At the ML-r2SCAN+rVV10 level, VP(10-10) on top of BP(110) shows a shortest distance across of 1.97 Å.
At the ML-r2SCAN+rVV10 level, Sr2NBr(10-11) on top of hexagonal NbN(10-10) shows a shortest distance across of 2.72 Å.
At the ML-r2SCAN+rVV10 level, ZrTe3(001) on top of Sb2Se3(100) shows a shortest distance across of 3.63 Å.
At the ML-r2SCAN+rVV10 level, WB(001) on top of NiSi(001) shows a shortest distance across of 1.92 Å.
At the ML-r2SCAN+rVV10 level, I41md TaP(001) on P-6m2 WN(0001) shows a shortest distance across of 2.54 Å.
According to ML-r2SCAN+rVV10, I-42d ZnGeP2(110) on Pnnm RuP2(101) has a shortest distance across of 2.24 Å.
At the ML-r2SCAN+rVV10 level, P42/mnm RuO2(100) on Pm-3m MgPd(110) shows a shortest distance across of 1.93 Å.
According to ML-r2SCAN+rVV10, AlF3(10-14) on top of Ba2ZnBi2(011) has a shortest distance across of 2.48 Å.
According to ML-r2SCAN+rVV10, PaAs(100) on top of Bi2SiO5(100) has a shortest distance across of 2.12 Å.
According to ML-r2SCAN+rVV10, As2Se3(010) on top of SrN6(001) has a shortest distance across of 2.97 Å.
According to ML-r2SCAN+rVV10, P-6m2 WC(10-10) on Pm-3n V3Sn(100), fit 2 has a shortest distance across of 1.94 Å.
According to ML-r2SCAN+rVV10, La3TaO7(110) on top of SnO2(100), coincidence cell 2 has a shortest distance across of 1.99 Å.
According to ML-r2SCAN+rVV10, Im-3m Na(110) on Pbcn MgTe2O5(110) has a shortest distance across of 2.18 Å.
According to ML-r2SCAN+rVV10, CoB(001) on top of SrCaSi(100) has a shortest distance across of 2.16 Å.
At the ML-r2SCAN+rVV10 level, SrTiO3(100) on top of AlP(110), coincidence cell 2 shows a shortest distance across of 1.80 Å.
According to ML-r2SCAN+rVV10, Ba3V2O8(01-12) on top of ZnO2H2(101), coincidence cell 2 has a shortest distance across of 1.87 Å.